Nb2WIrB3 in Cmcm by ML-r2SCAN => shear modulus 182 GPa
calcium thiosilicate in Pnma, N_S center by ML-HSE06 (remark: further charges may be stable) => transition level above valence band (0/-1) 1.07 eV
ZrPt2Si2 in P4/nmm by ML-r2SCAN => plasma frequency 3.92 eV
SrAg2GeTe3S in P1 by ML-r2SCAN+rVV10 => shear modulus 12.6 GPa
La2Zn8SiAsPd8 in R3m by ML-r2SCAN => predicted band gap 0.00 eV
AgHg2YTe4 in I-42m, Hg_Ag center by ML-HSE06 (remark: further charges may be stable) => transition level above valence band (+1/0) 1.06 eV
Y-doped Au at 600 K by ML-r2SCAN => free energy of segregation to grain boundaries -0.43 eV
CsTiTe2 in R-3m, V_Te× center, Te-rich by ML-r2SCAN => defect formation energy 3.21 eV
a-Ge–As–Sb–S (38 at.% Ge, 26 at.% As, 6 at.% Sb and 30 at.% S) by ML-r2SCAN+D3 (remark: a learned potential made the glass) => formation energy -0.04 eV/atom
ScZr2C2N in P-3m1 by ML-r2SCAN => energy of formation -1.36 eV per atom
Fr2Hf(BO3)2 in R-3m by ML-r2SCANh => static permittivity 10.1
a-Fe–Cr–B (49 at.% Fe, 8 at.% Cr and 43 at.% B) by ML-r2SCAN (remark: a learned potential made the glass) => formation energy -0.02 eV/atom